ML estimates for materials that may not exist.

formula, space group, system, theory, remark, result
Al0.125Ga0.875N/In0.3125Al0.25Ga0.4375N on ZnO(10−10), -, -, ML-HSE06+SOC, this method failed a lab check, CBM of In0.3125Al0.25Ga0.4375N relative to Al0.125Ga0.875N -0.56 eV
cubic Tc, "Im-3m, no. 229", isolated Ca solute atom, ML-r2SCAN meta-GGA, -, heat of solution ΔH_sol from the pure element 2.42 eV
SrReN2, P21/m, -, ML-r²SCAN+rVV10, -, shear modulus G 64 GPa
tetragonal Hf5Mn4Rh(103), "P4/mmm, no. 123", -, ML-r2SCAN meta-GGA, -, E_vac − EF 4.06 eV
AgNbO3/KxNa1−xNbO3 (x = 0.5) heterojunction grown on LaAl0.5Ga0.5O3(001), -, -, an ML model of a dielectric-dependent hybrid+SOC, this method failed a lab check, VBM of AgNbO3 relative to K0.5Na0.5NbO3 1.04 eV
Na3Ta3O6(LaO3)2, P-62m, (0001) surface, ML-r2SCAN meta-GGA, -, E_vac − E_VBM 5.28 eV
a-(Ta2O5)0.681(GeO2)0.319, -, -, ML-r²SCAN+rVV10, a learned potential made the glass, mass density 6.86 g/cm³
monoclinic CsGaCr2O8, "C2/m, no. 12", Cr monovacancy (V(Cr)), ML-HSE06 hybrid DFT, further charges may be stable, (0/−) level relative to the valence band maximum 3.49 eV
orthorhombic Au2Ge2S5, "Pna2_1, no. 33", -, ML-r²SCAN+rVV10, -, shear modulus G 10.9 GPa
PbSnSb3, Pnma, -, ML-HSE06 hybrid DFT, -, predicted band-gap energy 0.00 eV
amorphous HfO2 with a largely disordered Be3W metal gate, -, -, ML-r2SCAN meta-GGA, a learned potential made the glass; this method failed a lab check, EWF 3.81 eV
orthorhombic HgF2, "Cmce, no. 64", "mercury–fluorine anti-site defect pair, charge: 0", ML-r2SCAN meta-GGA, -, swap energy ΔE_swap for two nearby atoms 3.20 eV